Predictions of a model fitted to DFT for possibly hypothetical materials (not first-principles results).

Formula & Symmetry & Theory & Remark & Predicted VBM–CBM gap [eV] \\
\hline
monoclinic Ca8O12F2 & C2/m & ML-DFT-HSE06 & - & 4.43 \\
orthorhombic In5Se5S & Pnnm & ML-DFT-HSE06 & - & 0.00 \\
trigonal Hg2BeSb2 & P-3m1 & ML-GW (G0W0 from r2SCAN) & - & 0.22 \\
cubic PdNi8S8 & Fm-3m & ML-DFT-HSE06 & - & 0.00 \\
hexagonal Ta7Ag3O19 & P63/m & ML-DD-RSH-CAM with spin-orbit coupling & - & 4.21 \\
orthorhombic MnRh2Si & Cmcm & ML-DFT-HSE06 & - & 0.00 \\
monoclinic TlFr2CsI4 & P2/m & ML-DFT-HSE06 & - & 4.11 \\
rhombohedral HgZn4Te5 & R3m & ML-DFT-HSE06 & - & 1.44 \\
monoclinic AuRbSiS3 & C2/m & ML-DFT-HSE06 & - & 2.75 \\
K2SrI4 & I-42d & ML-DFT-HSE06 & - & 4.82 \\
monoclinic W2SrBaO8 & C2/m & ML-DFT-HSE06 & - & 5.92 \\
hexagonal MnMg2O3 & P-6m2 & ML-DFT-HSE06 & - & 3.59 \\
orthorhombic PbSn7S16 & Immm & ML-DFT-HSE06 & - & 1.42 \\
Ca3O2F & Cmcm & ML-DFT-HSE06 & - & 0.00 \\
triclinic N10H12Br10P8 & P-1 & ML-DFT-HSE06 & - & 4.06 \\
orthorhombic In5Cs9As8 & Ccce & ML-DFT-HSE06 & - & 1.37 \\
apatite-type V3Ba5O12Cl & - & ML-DFT-HSE06 & - & 5.56 \\
triclinic Ga5Na5Si7O24 & P1 & ML-DFT-HSE06 & - & 5.72 \\
orthorhombic UO10H2S2 & Pmc21 & ML-DFT-HSE06 & - & 4.28 \\
orthorhombic Cu5Pd6S & Immm & ML-DFT-HSE06 & - & 0.00 \\
Rb2As2S6 & Immm & ML-DFT-HSE06 & - & 2.24 \\
triclinic C18H8B2N4O4 & P-1 & ML-DFT-HSE06 & - & 1.91 \\
triclinic Gd2NdLi3Br12 & P-1 & ML-DFT-HSE06 & 4f levels left out & 4.63 \\
Ca3GaP3 & P63/m & ML-DFT-HSE06 & - & 1.59 \\